Estimates, from a fitted model

# ML-estimated band gap [electronvolts]
Li2Ti3NiS8 | 0.47
Si2.94As3B0.06Ir | 1.3
Ca3O0.1N1.9 | 1.8
Al2Ag2Bi2Se3Cl8 | 2.0
Na2Cu2GaS4 | 2.0
AlSO2F3 | 7.6
SnSe0.77S1.23 | 1.7
KTl2F3 | 4.2
Rb0.75K0.25CdB3O6 | 3.8
ZnSb1.95Bi0.05O6 (P42/mnm) | 3.3
Zn0.8Be0.2Se | 3.1
Sm3Zr2S8Cl | 1.8
NdMnSe3 | 0.9
Ba2CoAg2Se1.5S0.5O2 | 1.5
ZnAl0.4Rh1.6O4 | 2.3
LiFeTe2 | 0.34
Mo7.75S0.25O23 | 2.8
Ga4Ag2Te7 | 1.2
La3GaLiO7 | 4.9
Tl3NbS4 | 2.2
GaSi3AgSe8 | 2.5
Li5CdGa3GeSe10 | 2.4
La0.4Y0.6H3 | 2.3
Tb0.85Y0.15H3 | 2.4
Rb2SeI6 | 1.3
Eu2W0.75Te2.25O12 | 3.4
Cs1.8K0.2SrSnS4 | 3.2
KLaGeSe4 | 2.5
Ba2LaAlS5 | 3.6
La4Zn(BiS5)2 | 1.7
DyGa3C3 | 1.1
K0.9Rb0.1BiP2S6 | 2.3